Estimated by a model fitted to DFT

P6222 NbGe2(0001) on Fm-3m ThSe(100) was studied in estimated r2SCAN+rVV10, where its W_sep equals 2.07 J/m².

K₂Te (111) (Fm-3m) covered by HfH₂ (101) (I4/mmm) was studied in estimated r2SCAN+rVV10 (remark: this method failed a lab check: work of separation), where its W_sep equals 0.35 J/m².